Surrogate-model predictions

[ML-predicted DFT-HSE06] zinc oxide, copper substituting for zinc complexed with tantalum substituting for zinc (Cu_Zn–Ta_Zn) (remark: shallow levels aren't counted): (+2/+1) defect level above the top of the valence band = 2.14 eV
[ML-DFT-HSE06] bixbyite In2O3 (Ia-3), Ba on In's site next to N on O's site: association energy (isolated defects minus complex) for (Ba_In–N_O)[0] from Ba_In[-1] + N_O[+1] = 0.73 eV
[surrogate DFT-HSE06] rutile titanium dioxide (P4_2/mnm, no. 136), diffusion of the Zn_Ti-V_Ti complex, q=-4: migration barrier = 1.9 eV
[ML-predicted DFT-HSE06] c-boron nitride, silver substituting for boron complexed with aluminum substituting for boron (Ag_B–Al_B): association energy (isolated defects minus complex) for (Ag_B–Al_B)[+1] from Ag_B[+1] + Al_B[0] = 0.17 eV
[surrogate DFT-r2SCAN] α-quartz germanium dioxide (P3_121, no. 152), diffusion of the Se_O-V_O complex, q=+2: migration barrier = 2.97 eV
[surrogate DFT-HSE06] alpha-quartz silica (P3_221, no. 154), arsenic substituting for silicon complexed with a copper interstitial (As_Si–Cu_i) (remark: shallow levels aren't counted): (+2/+1) defect level above the top of the valence band = 2.25 eV
[ML-DFT-HSE06] MgO (Fm-3m), C on Mg's site next to Nb on Mg's site (remark: shallow levels aren't counted): (+1/0) defect level above the top of the valence band = 4.78 eV
[ML-predicted DFT-r2SCAN] 3C-silicon carbide (F-43m, no. 216), diffusion of the Bi_Si-V_Si complex, q=-2: migration barrier = 3.71 eV